Approximate values: calculated results with some random noise added.

We consider Ru(i) diffusion in rhombohedral LiTaO3 (R3c, 2+ charge state), for which the approximate DFT-HSE06 energy barrier for three-dimensional migration is about 3.33 eV.
Entry for Si_Al, Si_Ga or Si_In at the In0.5Al0.5P/In0.5Ga0.5P(001) interface (sheet concentration of 0.78×10¹⁴ atoms/cm²): approximate DFT-r2SCAN impurity segregation energy (interface minus bulk In0.5Al0.5P) = about -0.1 eV.
Evaluating the association energy (energy cost of separating the pair) for neutral defects for the N(C)-Si(C) associate in 4H-SiC (P63mc) with approximate DFT-HSE06 gives -0.21 eV.
As for vacancy-mediated vanadium diffusion on the Ru sublattice in hcp Ru (P63/mmc), the highest TS energy among impurity hops with approximate DFT-r2SCAN comes out at about 0.98 eV.
Within the approximate DFT-r2SCAN approximation, the segregation energy at the most favourable site for Ru-doped Au at 750 K takes the value -0.1 eV.
Applied to the H(i) defect in baddeleyite (ZrO2), approximate DFT-HSE06 gives the metastable E(-1/0) - E_VBM as 2.8 eV.
Evaluating the migration barrier in the (0 0 1) plane for Au migration by the vacancy mechanism in Ti (P63/mmc, hcp, on Ti's site, paired with a vacancy of Ti) with approximate DFT-r2SCAN gives about 0.60 eV.
